| crystal | space group | case | functional | result |
|---|---|---|---|---|
| Ga2Al3Mg | P-3m1, #164 | (0001) surface plane | ML-RPBE | adsorption energy of CO by RPBE -0.35 eV |
| As5Ni2Rh3 | R-3m, #166 | (11-20) surface plane | ML-r²SCAN | work function 4.91 eV |